1. (123̄2)-oriented Mg₇Si₆SeF₄₂ surface in R3̄: ML-r2SCAN valence band maximum below the vacuum level 8.7 eV
2. (001)-oriented Ba₂LuO₃Cl surface in P4/nmm: ML-r2SCAN valence band maximum below the vacuum level 5.8 eV
3. (001)-oriented NH₄CdBr₃ surface in Pnma: ML-r2SCAN+rVV10 valence band maximum below the vacuum level 6.9 eV
4. CdNi(NH2)F3 in Pmn21, (100) surface: ML-r2SCAN valence band maximum below the vacuum level 5.5 eV
5. (010)-oriented βII-Li₂ZnSiO₄ surface: ML-r2SCAN+U valence band maximum below the vacuum level 6.3 eV
6. LiSrZnAlS4 in Pc, (010) surface: ML-PBEsol valence band maximum below the vacuum level 5.7 eV
7. (001)-oriented Hf₂SiO₆ surface in P2/c: ML-r2SCAN valence band maximum below the vacuum level 7.5 eV
8. BAs in P42/mnm, (100) surface: ML-r2SCAN+rVV10 valence band maximum below the vacuum level 5.1 eV
9. (102)-oriented LaZnPO surface in P4/nmm: ML-r2SCAN valence band maximum below the vacuum level 3.8 eV
10. SeF4 in Fdd2, (010) surface: ML-r2SCAN+rVV10 valence band maximum below the vacuum level 9.3 eV
11. (001)-oriented HgP surface in C2/m: ML-r2SCAN valence band maximum below the vacuum level 4.9 eV
12. (010)-oriented Be₃MoN₄ surface in Pmn2₁: ML-r2SCAN+rVV10 valence band maximum below the vacuum level 6.3 eV
13. alpha-Fe₂O(PO₄), (101) facet: ML-r2SCAN+U valence band maximum below the vacuum level 5.5 eV
14. (010)-oriented Th₂COTe surface in Cm: ML-r2SCAN valence band maximum below the vacuum level 3.9 eV
15. ScO(OH) in R3m, (112̄0) facet: ML-r2SCAN+rVV10 valence band maximum below the vacuum level 5.8 eV
16. CuAl2O4 in Imma, (100) surface: ML-r2SCAN+U+rVV10 valence band maximum below the vacuum level 6.7 eV
17. (107)-oriented MgCoSiO₄ surface in Imma: ML-r2SCAN valence band maximum below the vacuum level 4.9 eV
18. (112)-oriented K₁₆Hg₃O₈ surface in I4/mmm: ML-r2SCAN+rVV10 valence band maximum below the vacuum level 2.0 eV
19. (120)-oriented LaBiO₂Se surface in Amm2: ML-r2SCAN valence band maximum below the vacuum level 4.8 eV
20. (011̄)-oriented Ca₃ScAlSb₄ surface in P1: ML-r2SCAN valence band maximum below the vacuum level 4.0 eV
21. (111)-oriented K₂LiSb₃O₉ surface in Pn3̄: ML-r2SCAN+D4 valence band maximum below the vacuum level 5.4 eV
22. (021)-oriented SiSO₄ surface in Pnma: ML-r2SCAN+rVV10 valence band maximum below the vacuum level 8.2 eV
23. (001)-oriented Li₄US₅ surface in I4/m: ML-r2SCAN+rVV10 valence band maximum below the vacuum level 5.6 eV
24. (213)-oriented Ac₂MgO₄ surface in I4/mmm: ML-r2SCAN valence band maximum below the vacuum level 4.6 eV